Surrogate-model predictions

At the ML-predicted r2SCAN+rVV10 level, P6/mmm HfB2(10-11)/Fm-3m La(110) shows an interface separation energy of 2.87 J/m^2. At the ML-predicted r2SCAN+rVV10 level, a film of Pt(001) on La2SiO5(−101) (remark: this method failed a lab check: a work of adhesion's change between two substrates) shows a work of interfacial separation per unit area of 1.18 J/m^2. According to ML-predicted r2SCAN+rVV10, P63/mmc NiSb(10-11)/Ibam SiS2(010) (remark: this method failed a lab check: work of separation) has an interface separation energy of 0.7 J/m^2. According to ML-predicted r2SCAN+rVV10, P-3m1 Sb2Te(0001)/Fm-3m Rb2PbCl6(111) (remark: this method failed a lab check: work of separation) has an interface separation energy of 0.5 J/m^2.